Formula, Theory, Remark, Work of separation per unit area [J/m²]
cubic PbTe(110) on a cubic HfPdSn(110) substrate, ML-r2SCAN+rVV10, this method failed a lab check, 2.01
orthorhombic ZrGeTe4(010) on a cubic ZrRu(100) substrate, ML-r2SCAN+rVV10, this method failed a lab check, 2.30
cubic Co2MnSi(111) on a rhombohedral Al4C3(0001) substrate, ML-r2SCAN+rVV10, this method failed a lab check, 2.52
rutile-type RuO2(100) on a cubic ScNiBi(110) substrate, ML-r2SCAN+rVV10, this method failed a lab check, 2.93
cubic La(110) on a cubic ZnSe(100) substrate, ML-r2SCAN+rVV10, this method failed a lab check, 2.31
cuprite Cu2O(111) on a D0a Cu3Al(001) substrate, ML-r2SCAN+rVV10, this method failed a lab check, 2.37
"cubic AuZn(111) on a rhombohedral YOF(0001) substrate, coincidence cell 3", ML-r2SCAN+rVV10, this method failed a lab check, 0.48
"Pm-3m CsPbCl3(100) on Fm-3m Cu(111), fit 2", ML-r2SCAN+rVV10, this method failed a lab check, 0.78
cubic Ir(100) on a trigonal CaSb2O6(10-12) substrate, ML-r2SCAN+rVV10, this method failed a lab check, 1.81
TiSi2(001) (Fddd) on a hexagonal AlN(11-20) substrate, ML-r2SCAN+rVV10, this method failed a lab check, 2.16
"α-Ti3AlC2(0001) on a tetragonal Bi2O2Se(112) substrate, coincidence cell 2", ML-r2SCAN+rVV10, this method failed a lab check, 4.06
tetragonal WO3(001) on a cubic TaN(100) substrate, ML-r2SCAN+rVV10, this method failed a lab check, 1.92